Estimates, from a fitted model

Columns: ML-estimated thermal conductivity k [W/(m K)]; ML-estimated bulk modulus B [GPa]; ML-estimated ΔH_f [eV/atom]; ML-estimated shear modulus [GPa]; ML-estimated linear thermal expansion coefficient [10⁻⁶/K]
Cl$_3$Eu$_2$MnO$_7$Se$_2$: 2.00 45.0 -2.1 22 13.6
Br$_2$OSi: 1.90 9.8 -1.8 6.1 26.4
Ag$_5$LiTe$_3$: 0.259 44.9 -0.30 13 23.2
Cl$_6$Rb$_3$Sn: 0.61 13.5 -1.8 5.6 33.3
Te0.91Se0.09: 1.20 20.5 -0.02 15 26.1
CoMn2: 16.6 131 -0.12 80 13.6
KAlS2: 2.34 26.9 -1.6 12 22.3
FGaO: 12.8 128 -2.6 69 8.1
C3H10SbBr: 1.94 9.0 -0.15 4.8 29.6
AsMnSe$_3$: 3.41 32.6 -0.42 18 13.4
Ni$_2$Se$_4$Si: 3.30 74 -0.46 30 14.6
AsCdGeP: 4.43 72 -0.15 32 6.4
Tm3NiSb4SeS3: 7.1 75 -1.2 35 12.5
KTbSe2 (C2/c): 2.75 38.9 -2.0 24 16.3
BaO$_8$P$_2$Ti$_2$: 2.11 61 -3.0 40 9.0
In$_4$Si$_3$: 4.85 59 0.06 29 13.0
Sc$_{0.62}$Bi$_{0.38}$BO$_3$: 3.59 136 -2.7 58 8.7
Cs3Bi2F6Cl3: 0.427 20.4 -2.3 10 30.6
Ba$_4$OP$_3$Rb: 0.79 34.0 -1.4 17 16.4
Mg$_{0.99}$Zn$_{0.01}$SiN$_2$Er$_{0.02}$O$_{0.03}$: 15.2 181 -1.4 110 4.4
AuO$_6$Y$_3$: 3.39 153 -3.0 69 9.2
BaBiFS$_3$Sr: 0.78 42.8 -2.0 25 17.7
SrGa2GeSe6: 0.70 38.7 -1.0 19 11.3
MoO$_6$Sc$_2$: 5.8 168 -3.0 69 7.3